Machine-learning estimates for possibly hypothetical materials (not calculations):

ML-DFT (r2SCAN) run on V₃FeCo₄Ni₄Ir₄ (P31m) finished: bulk modulus B = 243 GPa
ML-DFT (r2SCAN) run on ScAgSn₂ intermetallic (P4/mmm) finished: formation energy from the elements = -0.30 eV atom⁻¹
ML-DFT (r2SCAN) run on crystalline W₃Pt gate on a-Al₂O₃, with 2 O/nm² at the interface (remark: a learned potential made the glass) finished: unrelaxed work of separation = 2.35 J/m²
ML-r²SCAN+rVV10 run on BaZn₃O₄ (barium zinc oxide) (Cccm) finished: predicted bandgap = 1.90 eV